Machine-learning estimates for real and hypothetical materials (not simulated directly)

We ran ML-r2SCAN on hexagonal Yb2Ir7Al12 (P-6) and found that its plasma frequency is 2.54 eV.
When the Sr0.8Ta0.2O1.11N0.12/WSe2 monolayer interface is calculated with ML-r²SCAN with hybrid band edges (remark: a learned potential made the glass; this method failed a lab check), the electron barrier is 2.58 eV.
When orthorhombic zirconium oxysulfide (Pnna) is calculated with ML-HSE06, the estimated band gap is 3.03 eV.
When YSc3MnVGe9 (P4/mmm) is calculated with ML-r²SCAN, from the Fermi surface, the mean plasma frequency is 3.15 eV.
We ran ML-r2SCAN on amorphous Hf0.8Nb0.16Zr0.04Ox (remark: a learned potential made the glass) and found that its static dielectric constant is 20.2.
When Li_i in monoclinic zirconium fluoride (P2_1/c) is calculated with ML-r²SCAN with HSE06 band edges (remark: further charges may be stable), the transition level above valence band (+1/0) is 6.95 eV.
When orthorhombic Sr2IrF11 (Ibam) is calculated with ML-HSE06, the estimated band gap is 1.82 eV.
When Nd3CdO2(BH4)2Br3F2 (P3) is calculated with ML-r²SCAN+rVV10, averaged at 300 K, the mean hole mass is 2.74 mₑ.
When monoclinic Rb3Sr2PaO6 (C2/m) is calculated with ML-HSE06, the estimated band gap is 5.08 eV.
We ran an ML model of a dielectric-dependent hybrid + spin-orbit coupling on the YAlO3/CaTiO3 heterojunction on a (001) SrGeO3 substrate (remark: this method failed a lab check) and found that its electron barrier from the first layer into the second is -2.90 eV.
When monoclinic Ca3Ge2O6(OH)2·2H2O (Cc) is calculated with ML-r2SCAN, the hole mass is 12.3 m_e.
We ran ML-r²SCAN+U on monoclinic Cu3F8 (P2_1/c) and found that its energy of formation is -1.62 eV/atom.
We ran ML-r2SCAN on Na2CdSiS4 (Pmn21) and found that its mean lattice thermal conductivity with one isotope of each element at 300 K by the Boltzmann equation in r2SCAN is 1.65 W/(m K).
We ran an ML model of a learned potential on amorphous silicon magnesium scandium oxynitride (Si0.58Mg0.31Sc0.11O1.314N0.214) and found that its density is 2.73 g/cm³.
When Fd-3m YIr2(100) on P-4m2 AlInAs2(100) [zincblende (110)] is calculated with ML-r²SCAN+rVV10 with HSE06 band edges (remark: this method failed a lab check), the electron barrier is 0.62 eV.
When monoclinic Ag3Ir4(001) surface (C2/m) is calculated with ML-r2SCAN, the work function is 4.25 eV.
We ran ML-r²SCAN+rVV10 on the Cu(100)–Bi2Se3 monolayer interface and found that its unrelaxed work of separation is 1.52 J/m².
We ran ML-r2SCAN on orthorhombic AgRhSnS4 (Imma) (at a temperature of 300 K) and found that its isotopically pure lattice thermal conductivity is 4.7 W/(m K).
When crystalline V3Ru on amorphous Al2O3 with 7 O/nm² between them is calculated with ML-r2SCAN (remark: a learned potential made the glass; this method failed a lab check), the effective work function is 4.51 eV.
We ran ML-r²SCAN+rVV10 on amorphous Zr0.62P0.38O2.19 (remark: a learned potential made the glass) and found that its formation energy is -3.21 eV/atom.
When amorphous Te0.74S0.23Ga0.03 is calculated with ML-r²SCAN with HSE06's shift (remark: a learned potential made the glass; this method failed a lab check), the estimated Tauc gap is 0.55 eV.
When triclinic KSbSeS (P1) is calculated with ML-r²SCAN+rVV10, the bulk modulus is 16.7 GPa.
When Cd5Ta2O9(O2) (C2/c) is calculated with ML-r2SCAN, the shear modulus is 37.4 GPa.
We ran ML-r2SCAN on orthorhombic FeCo3Ni8N4(111) surface (Pnma) and found that its work function is 4.89 eV.
We ran ML-r2SCAN on crystalline MoAlN2 on amorphous ZrO2 (remark: a learned potential made the glass) and found that its unrelaxed work of separation is 2.81 J/m².
When orthorhombic Ni5Pt6Zn (Cmmm) is calculated with ML-r2SCAN, the plasma frequency is 5.60 eV.
When monoclinic Tb8Mg4ZrSe3O24 (P2_1/c) (at a temperature of 300 K) is calculated with ML-r2SCAN, the isotopically pure lattice thermal conductivity is 3.00 W/(m K).
We ran ML-r2SCAN on trigonal ZnZrN2 (P3m1) and found that its electronic permittivity by r2SCAN is 7.81.
We ran ML-r2SCAN on tetragonal LiAlCr2O8 (I-4m2) and found that its hole mass is 3.5 m_e.
When ZnO(11−20) with an Al3Sc(111) overlayer is calculated with ML-r²SCAN+rVV10 with HSE06 band edges, the electron barrier is -0.28 eV.
We ran an ML model of a dielectric-dependent hybrid + spin-orbit coupling on the SrZr0.25Ge0.75O3/Ba0.5Ca0.5TiO3 heterojunction on a (001) PbHf0.25Ti0.75O3 substrate (remark: this method failed a lab check) and found that its electron barrier from the first layer into the second is -1.00 eV.
We ran ML-r2SCAN on a Hf3Ba gate electrode on Al2O3, interfacial oxygen 2 nm⁻² (remark: a learned potential made the glass; this method failed a lab check) and found that its effective work function is 3.14 eV.